Machine-learning estimates for real and hypothetical materials:

* amorphous As22S78: ML-r²SCAN+D3 (remark: a learned potential made the glass) estimated Eg excluding tail states 2.21 eV
* non-crystalline SiO2–Y2O3–MgO–La2O3 (56.6 mol% SiO2, 20.8 mol% Y2O3, 17.6 mol% MgO, 5 mol% La2O3): ML-r2SCAN (remark: a learned potential made the glass) estimated band gap Eg including band-tail states 4.54 eV
* amorphous S56Sr25Sc19 oxide: ML-r2SCAN (remark: a learned potential made the glass) estimated band gap Eg including band-tail states 4.17 eV
* non-crystalline Se58Ga16S15Si11: ML-HSE06 (remark: a learned potential made the glass) estimated Eg excluding tail states 2.20 eV
* non-crystalline SiO2–Al2O3–Y2O3 (75.8 mol% SiO2, 14.3 mol% Al2O3, 9.9 mol% Y2O3): ML-r2SCAN (remark: a learned potential made the glass) estimated band gap Eg including band-tail states 4.69 eV
* non-crystalline Te64Sb15Se15Y6: ML-HSE06 (remark: a learned potential made the glass) estimated Eg excluding tail states 1.27 eV
* non-crystalline S37Ga30Si22Se11: ML-HSE06 (remark: a learned potential made the glass) estimated Eg excluding tail states 2.53 eV
* non-crystalline SiO2–Sc2O3 (81.7 mol% SiO2, 18.3 mol% Sc2O3): ML-r2SCAN (remark: a learned potential made the glass) estimated band gap Eg including band-tail states 4.33 eV
* amorphous La46Si42Sr7Y5 oxynitride with 15% N: ML-HSE06 (remark: a learned potential made the glass) estimated band gap Eg including band-tail states 4.50 eV
* amorphous Si69La25Sr6 oxynitride with 10% N: ML-HSE06 (remark: a learned potential made the glass) estimated band gap Eg including band-tail states 4.94 eV
* non-crystalline Te75Si14S11: ML-HSE06 (remark: a learned potential made the glass) estimated Eg excluding tail states 1.45 eV
* non-crystalline Si0.67La0.33O1.16N0.45: ML-HSE06 (remark: a learned potential made the glass) estimated band gap Eg including band-tail states 4.45 eV
* amorphous Ge5Si8Te74S13: ML-r²SCAN+D3 (remark: a learned potential made the glass) estimated Eg excluding tail states 1.05 eV
* non-crystalline SiO2–La2O3–Al2O3 (60.1 mol% SiO2, 22.4 mol% La2O3, 17.5 mol% Al2O3): ML-HSE06 (remark: a learned potential made the glass) estimated band gap Eg including band-tail states 5.67 eV
* non-crystalline Te69Ga20Se11: ML-r²SCAN+D3 (remark: a learned potential made the glass) estimated Eg excluding tail states 0.97 eV
* non-crystalline SiO2-Ta2O5-Al2O3 (molar ratio 87:11.9:1.1): ML-HSE06 (remark: a learned potential made the glass) estimated band gap Eg including band-tail states 5.33 eV